Surrogate-model predictions

Q: What does ML-HSE06 give for a substitutional Ge impurity next to Na in an interstitial position (Ge_C–Na_i) in carbon (C) in Fd-3m, #227?
A: The binding energy (energy cost of separating the pair) for Ge_C (q = 0) + Na_i (q = +1) ⇌ (Ge_C-Na_i) (q = +1) is -0.12 eV.

Q: What does ML-estimated HSE06 give for Ca at the Ti position next to Nb at the Ti position (CaTi–NbTi) in rutile (titanium dioxide)?
A: The binding energy (energy cost of separating the pair) for Ca_Ti (q = 0) + Nb_Ti (q = +1) ⇌ (Ca_Ti-Nb_Ti) (q = +1) is 0.1 eV.

Task: estimate the ML-estimated HSE06 result for Y at the Al position next to H in an interstitial position (Y_Al–H_i) in α-alumina in R-3c, #167 (remark: shallow levels aren't counted).
Answer: charge-state transition level (1+/1−) referenced to the VBM 5.42 eV

Q: What does estimated HSE06 give for Cd on La's site next to Zr on La's site in hexagonal La2O3 in P-3m1?
A: The binding energy (energy cost of separating the pair) for Cd_La (q = -3) + Zr_La (q = -1) ⇌ (Cd_La-Zr_La) (q = -4) is 0.16 eV.

Q: What does ML-predicted HSE06 give for Br at the Te position next to P at the Te position (BrTe–PTe) in sphalerite zinc telluride?
A: The binding energy (energy cost of separating the pair) for Br_Te (q = +1) + P_Te (q = -1) ⇌ (Br_Te-P_Te) (q = 0) is 0.4 eV.

Q: What does ML-HSE06 give for La at the Zr position next to Be in an interstitial position (La_Zr–Be_i) in monoclinic zirconia in P21/c, #14 (remark: shallow levels aren't counted)?
A: The charge-state transition level (2+/1+) referenced to the VBM is 0.38 eV.

Q: What does estimated HSE06 give for Sb on In's site next to interstitial Ni in bixbyite In2O3 in Ia-3 (remark: shallow levels aren't counted)?
A: The charge-state transition level (3+/2+) referenced to the VBM is 1.46 eV.

Task: estimate the ML-HSE06 result for Ge at the Mo position next to Y at the Mo position (GeMo–YMo) in molybdenite (molybdenum disulfide) in P63/mmc, #194 (remark: shallow levels aren't counted).
Answer: charge-state transition level (2−/3−) referenced to the VBM 1.06 eV

Task: estimate the ML-estimated HSE06 result for Cu on In's site next to Si on In's site in zinc-blende InP in F-43m (remark: shallow levels aren't counted).
Answer: charge-state transition level (1+/0) referenced to the VBM 0.03 eV

Q: What does estimated r²SCAN give for Pd migration by the interstitial mechanism in BeO in P63mc (wurtzite, charge +2)?
A: The migration barrier is 1.26 eV.

Task: estimate the ML-estimated HSE06 result for P at the C position next to Na in an interstitial position (P_C–Na_i) in 4H-silicon carbide.
Answer: binding energy (energy cost of separating the pair) for P_C (q = +1) + Na_i (q = +1) ⇌ (P_C-Na_i) (q = +2) -0.33 eV

Task: estimate the ML-predicted HSE06 result for Re at the Hf position next to an O monovacancy (ReHf–VO) in hafnium oxide (HfO2) in Pca21, #29.
Answer: binding energy (energy cost of separating the pair) for Re_Hf (q = -4) + V_O (q = -1) ⇌ (Re_Hf-V_O) (q = -5) 1.09 eV

Q: What does ML-predicted HSE06 give for C on Ga's site next to Si on Ga's site in β-Ga2O3 in C2/m?
A: The binding energy (energy cost of separating the pair) for C_Ga (q = +1) + Si_Ga (q = +1) ⇌ (C_Ga-Si_Ga) (q = +2) is 0.09 eV.

Task: estimate the ML-predicted HSE06 result for Ca on Al's site next to P on Al's site in wurtzite AlN in P63mc.
Answer: binding energy (energy cost of separating the pair) for Ca_Al (q = 0) + P_Al (q = +2) ⇌ (Ca_Al-P_Al) (q = +2) 0.64 eV

Q: What does surrogate HSE06 give for B at the Si position next to Li at the Si position (BSi–LiSi) in disilicon dinitride oxide (Si2N2O) in Cmc21, #36?
A: The binding energy (energy cost of separating the pair) for B_Si (q = -1) + Li_Si (q = -1) ⇌ (B_Si-Li_Si) (q = -2) is 0.18 eV.

Q: What does estimated HSE06 give for In at the Zn position next to N in an interstitial position (In_Zn–N_i) in sphalerite zinc selenide (remark: shallow levels aren't counted)?
A: The charge-state transition level (2+/1+) under the CBM is 2.4 eV.